Machine-learning estimates, not calculations

Si2N2O(110)/CaTe(100) interface
functional: surrogate r²SCAN+rVV10
work of separation: 0.91 J/m²